Surrogate-model predictions

Within surrogate hybrid DFT (HSE06), a defect pair of silicon-site vanadium and silicon-site vanadium in 4H-SiC is found to have a complex binding energy (positive if bound) for neutral defects of 0.48 eV.
A single Be atom replacing Hf with a single Ti atom replacing Hf as its nearest neighbour in monoclinic HfO2 was studied in surrogate HSE06, where its neutral-state association energy equals 0.44 eV.
Within surrogate HSE06, C at an interstitial site and interstitial K side by side in monoclinic ZrO2 is found to have a neutral-state association energy of 2.14 eV.
Si on the C sublattice directly beside Sn substituting for C in C (Fd-3m) was studied in ML-predicted HSE06, where its Fermi-level-dependent binding energy at the conduction band's bottom equals -3.18 eV.
Within ML-HSE06, the Al-on-Zr substitution immediately neighbouring Y on the Zr sublattice in zircon, ZrSiO4 is found to have a binding energy of the +1 complex of 0.83 eV.
Na on Si's site next to Sn on Si's site in α-quartz SiO2 was studied in ML-predicted HSE06, where its binding energy of the -1 complex equals 1.01 eV.
Within ML-estimated HSE06, a nearest-neighbor pair of a W atom occupying a B site and P substituting for N in h-BN (remark: shallow levels aren't counted) is found to have a position of the +2/+1 level above the VBM of 1.56 eV.
The 1NN complex of Mg occupying one Si site with Ge at a site normally held by Si in silicon was studied in surrogate HSE06, where its complex binding energy, Ge_Si(0) + Mg_Si(-2) → Ge_Si–Mg_Si(-2) equals 0.06 eV.
Within ML-HSE06, one P atom in place of a host O atom directly beside the Li_Zn substitutional defect in InGaZnO4 (P2/m) (an ordered alloy) is found to have a binding energy (positive if they attract) (Li_Zn(-1) + P_O(+3) → Li_Zn–P_O(+2)) of 1.97 eV.
Within ML-HSE06, the first-neighbour pair formed by C substituting for La and the V_La defect in hexagonal La2O3 (P-3m1) (remark: shallow levels aren't counted) is found to have a E_C − ε(0/-2) of 3.82 eV.
Within estimated r2SCAN, the Nb_In–V_In complex with charge -1 in InP (F-43m) (zinc-blende) is found to have an activation energy for migration of 1.81 eV.
Within ML-predicted HSE06, the Ca-on-Al substitution with the Ba_Al substitutional defect as its nearest neighbour in wurtzite AlN is found to have a binding energy (positive if they attract) (Ba_Al(0) + Ca_Al(0) → Ba_Al–Ca_Al(0)) of 0.74 eV.